# Estimates from a network trained on simulations for possibly hypothetical materials (not calculations)

Calculations on AgHg3Ti3PO12 (R3) with ML-r2SCANh, of the electrons alone, at long wavelengths yield a refraction index of 2.32.
With ML-HSE06, of the electrons alone, at long wavelengths, we obtain for cubic Li3AgTa4O12 (Im-3) a refraction index of 2.19.
Calculations on orthorhombic CaScO3 (C222_1) with ML-HSE06 yield a refraction index of 2.05.
Calculations on monoclinic Na6ZnSn2 (C2/m) with ML-HSE06 yield a refraction index of 3.91.
Calculations on AlO(OH) (Pnma) with ML-r2SCAN+U and HSE06 yield a refraction index of 1.69.
Calculations on BaV2O6 (C222) with ML-HSE06 yield a refraction index of 1.86.
Calculations on orthorhombic LaPr2VPbO8 (Cmcm) with ML-r2SCAN, of the electrons alone, at long wavelengths yield a refraction index of 2.11.
Calculations on Ba4SbPO (I4mm) with ML-HSE06 yield a refraction index of 2.67.
With ML-HSE06, we obtain for SrCa6Tl4Te9 (P1) a refraction index of 2.73.
Calculations on monoclinic TiV6AgO17 (C2/c) with ML-HSE06 yield a refraction index of 2.16.
With ML-PBEsol+U, we obtain for monoclinic Sb5V2O12 (C2) a refraction index of 2.30.
With ML-HSE06, of the electrons alone, at long wavelengths, we obtain for cubic CsNb3O8 (Ia-3) a refraction index of 2.07.
With ML-r2SCANh, of the electrons alone, at long wavelengths, we obtain for TaSb3O7 (P-1) a refraction index of 2.19.
Calculations on FeNbO2F4 (P-3) with ML-HSE06 yield a refraction index of 1.76.
With ML-r2SCAN and r2SCAN+rVV10, we obtain for LaAgSnTe3 (P21/m) a refraction index of 3.55.
With ML-r2SCAN, we obtain for orthorhombic SrCa(TiO3)2 (Pmc2_1) a refraction index of 2.33.